compound & symmetry & case & functional & remark & result \\
\hline
Cd$_{3}$TeSe$_{2}$ & P3m1, No. 156 & - & ML-r2SCAN+rVV10 & - & shear modulus 13.8 GPa \\
GaCr$_{3}$HfSe$_{8}$ & R3m, No. 160 & - & ML-DFT-r2SCAN & - & mean electron effective mass 0.33 m_e \\
triclinic Ba3AlGaSi3Ni2S14 & P-1 & (10-2) slab & ML-r2SCAN+rVV10 & - & ionization energy 5.26 eV \\
tetragonal Mg$_{2}$NF(001)/cubic SnTe(110) interface & - & - & ML-r2SCAN+rVV10 & this method failed a lab check & work of separation 0.54 J/m² \\
IrHf on amorphous Al2O3 & - & - & ML-DFT-r2SCAN & a learned potential made the glass & unrelaxed work of separation 3.19 J/m² \\
VNi$_{3}$/AlGaN$_{2}$(0001) contact & - & - & ML-r2SCAN with HSE06 band edges & this method failed a lab check & electron barrier 1.64 eV \\
Na2ZnSiO4 & C2 & - & ML-DFT-r2SCAN & - & hole mass 5.1 m_e \\
Mo(110) on Re-terminated ReB$_{2}$(0001) & - & - & ML-r2SCAN+rVV10 & this method failed a lab check & work of separation 5.74 J/m² \\